Surrogate-model predictions

surrogate DFT (r2SCAN) gives As diffusing interstitially in 4H-SiC (-1 charge state) a migration barrier of 1.8 eV.

estimated hybrid DFT (HSE06) predicts that Si on N's site next to Zr on Al's site in wurtzite AlN [P63mc] has a binding energy Eb (positive if bound) for Si_N (q = 0) + Zr_Al (q = +1) -> (Si_N-Zr_Al) (q = +1) of 0.48 eV.

ML-estimated hybrid DFT (HSE06) gives the Sr_Hf–As_O complex in monoclinic HfO2 (remark: shallow levels aren't counted) a trap level Et − Ev (5+/3+) of 1.18 eV.

ML-hybrid DFT (HSE06) gives Zr on Si's site next to interstitial Fe in HfSiO4 [I41/amd] a binding energy Eb (positive if bound) for Zr_Si (q = 0) + Fe_i (q = +4) -> (Zr_Si-Fe_i) (q = +4) of 0.37 eV.

estimated DFT (r2SCAN) gives Sb diffusing interstitially in rhombohedral TaLiO3 (+3 charge state) a migration barrier of 1.79 eV.

ML-estimated hybrid DFT (HSE06) gives the Co_i–Va_Cd complex in CdTe a binding energy Eb (positive if bound) for Va_Cd (q = 0) + Co_i (q = +1) -> (Va_Cd-Co_i) (q = +1) of 0.75 eV.

estimated hybrid DFT (HSE06) predicts that the Li_i–Nb_B complex in h-BN [P63/mmc, #194] has a binding energy Eb (positive if bound) for Nb_B (q = +2) + Li_i (q = +1) -> (Nb_B-Li_i) (q = +3) of -0.94 eV.

estimated hybrid DFT (HSE06) gives the Li_i–Be_W complex in 2H-WSe2 a binding energy Eb (positive if bound) for Be_W (q = -1) + Li_i (q = +1) -> (Be_W-Li_i) (q = 0) of 0.69 eV.

estimated hybrid DFT (HSE06) gives the H_i–Sc_Si complex in zinc-blende SiGe (atomically ordered alloy) (remark: shallow levels aren't counted) a trap level Et − Ev (0/2−) of 0.98 eV.

ML-hybrid DFT (HSE06) gives the O_i–Cr_i complex in alpha-quartz SiO2 [P3221, #154] a binding energy Eb (positive if bound) for Cr_i (q = +1) + O_i (q = -2) -> (Cr_i-O_i) (q = -1) of 3.39 eV.

ML-hybrid DFT (HSE06) gives the Ti_In–N_O complex in ZnGaInO4 [P2/m, #10] (atomically ordered alloy) (remark: shallow levels aren't counted) a donor ionization energy (+/0) of 1.54 eV.

ML-estimated hybrid DFT (HSE06) gives the Sc_Zr–Cd_Hf complex in ZrHfO4 [Pc, #7] (atomically ordered alloy) a binding energy Eb (positive if bound) for Cd_Hf (q = 0) + Sc_Zr (q = -1) -> (Cd_Hf-Sc_Zr) (q = -1) of 0.47 eV.